Calculated results with some random noise added

| Formula | Symmetry | System | Functional | Binding energy (positive if they attract) (N_O(-1) + Si_Hf(0) → N_O–Si_Hf(-1)) [eV] |
|---|---|---|---|---|
| monoclinic HfO2 | P21/c | N on O's site next to Si on Hf's site | approximate DFT-HSE06 | 0.63 |